ML estimates for real and hypothetical materials (not simulated directly):

Formula  Space group  Functional  Interband ε2 (0.75 eV)
Zr₃Sn  I4̄  ML-DFT-r2SCAN  50.4
Ta4WMn  P4/mmm  ML-DFT-r2SCAN  32.8
La₂BiS₃  P3̄m1  ML-DFT-r2SCAN  5.5
TiAu₃  P4/mmm  ML-DFT-r2SCAN  44.2
ordered Hf₀.₅Ti₀.₅UN₂  P2/m  ML-DFT-r2SCAN  42.4
Hf₆SnBi₂  P6̄2m  ML-DFT-r2SCAN  37.4
TaV₅Mo₄  P4/mmm  ML-DFT-r2SCAN  43.9
SrAg2Ga2Al  Cmcm  ML-DFT-r2SCAN  31.9
Mg₄Al₂In₅Pd₁₁  C2/m  ML-DFT-r2SCAN  31.4
Y₆Mg₂₃Ge  Fm3̄m  ML-DFT-r2SCAN  71
MnCo2Pd  P4/mmm  ML-DFT-r2SCAN  30.2
Cu₂ZnIn  Fm3̄m  ML-DFT-r2SCAN  4.67
TaI₂B₂  I4/mmm  ML-DFT-r2SCAN  3.32
LaPt₃Bi  Imma  ML-DFT-r2SCAN  48.0
YHfIrSi₂  P4/nmm  ML-DFT-r2SCAN  31.6
Ac₃Ir₂Pd₈Au  P4/mbm  ML-DFT-r2SCAN  32.4
Y₃Ti₂Ga₆Co₄Ag  P4/nmm  ML-DFT-r2SCAN  43.7
Mg₈Ga₂₀Bi₃Se  P6̄m2  ML-DFT-r2SCAN  103
Mn7Ge4  Cmmm  ML-DFT-r2SCAN  41.1
Y₂AuSn₆  Cmmm  ML-DFT-r2SCAN  62
Sc₃AuAl₂  P4/mmm  ML-DFT-r2SCAN  31.8
YTi₄Co₅  P4/mmm  ML-DFT-r2SCAN  25.2
BaMg₆In₂  P4/mmm  ML-DFT-r2SCAN  41.5
Al₈InCo₉Ni₂Mo₂₄  P1̄  ML-DFT-r2SCAN  67